Machine-learning estimates, not calculations

ML-estimated HSE06 predicts that the (B_Si + F_i) complex in beta-SiC (remark: shallow levels aren't counted) has a trap level Et − Ev (+/0) of 0.1 eV.